Approximate values from a learned model for real and hypothetical materials (not simulated directly)

compound & symmetry & case & theory & result \\
\hline
tetragonal La7Zr2Cu14Ge7Sb8 & P4/nmm & (101)-oriented surface & ML-RPBE & RPBE adsorption energy of H -0.5 eV \\
Al4Fe9Co3F48 & P21 & - & ML-r2SCAN+U & hole effective mass m_h* 15 mₑ \\
monoclinic C32H34 & Cm & - & ML-r2SCAN+rVV10 & compression modulus 11 GPa \\
trigonal Sr6N3ClF2 & P-3m1 & - & ML-r²SCAN & hole effective mass m_h* 13 mₑ \\